Estimates from a network trained on simulations for materials that may not exist

(11-1)-oriented CaV₂O₆ surface (#15) by ML-r²SCAN+U => surface energy per unit area 0.43 J/m²
SrAuGa (#62) by ML-r2SCAN meta-GGA => ωp 3.49 eV
ordered AgIn₀.₅Al₀.₅O₂ (#164), Mg-on-Al substitution by ML-r²SCAN with HSE06 band edges (remark: further charges may be stable) => acceptor ionization energy (0/1-) 0.29 eV
MgHfS₃ (#12), interstitial S by ML-HSE06 hybrid DFT (remark: further charges may be stable) => (1+/0) CTL above the VBM 0.50 eV
a-W₀.₄₇Ni₀.₂₇N₀.₂₆ by ML-r2SCAN meta-GGA (remark: a learned potential made the glass) => ΔEf 0.08 eV per atom
a-Si₀.₄₈Al₀.₄Ti₀.₁₂O₁.₈ by an ML model of a learned potential => volumetric mass density 2.51 g cm⁻³
RbNa3Mg4 (Pmma), (221) surface by ML-r2SCAN meta-GGA => surface energy per unit area 0.33 J/m²
(031)-oriented BeAl₃Zn₃InB₄S₁₆ surface (#2) by ML-r²SCAN+rVV10 => ionisation energy 6.15 eV
Mo(110) on HfGeO4(112) (scheelite structure) by ML-r²SCAN+rVV10 with HSE06 band edges => n-type Schottky barrier 2.30 eV
Na2Ga6As3PS4 (Pm), temperature: 300 by ML-r2SCAN meta-GGA => average lattice thermal conductivity κL at 300 K without isotope scattering (Boltzmann transport equation, r2SCAN) 5.5 W/m-K
amorphous Co₀.₇₂Fe₀.₁₆Y₀.₁₂ alloy by ML-r2SCAN meta-GGA (remark: a learned potential made the glass; the modulus is about 15% above a fully relaxed glass's) => elastic modulus (E) 119 GPa
bilayer IrI3 by ML-r²SCAN+rVV10 (remark: this method failed a lab check) => work of separation W_sep 0.251 J/m²
La₂TeO₆ (#19), Mg-on-La substitution by an ML model of the study of a defect (r²SCAN, against HSE06's band edges, with one trapped carrier's self-interaction removed) (remark: further charges may be stable) => defect formation energy at mid-gap under the most favorable growth conditions 1.30 eV
W31Ru (Fm-3m) by ML-r2SCAN meta-GGA => estimated band gap 0.00 eV
Ti₃Ge₂N₂ (#194) by ML-HSE06 hybrid DFT => estimated band gap 0.00 eV
Ba3Ra2V3O12F (P21/m), Si on V's site by ML-r²SCAN with HSE06 band edges (remark: further charges may be stable) => acceptor ionization energy (0/1-) 1.57 eV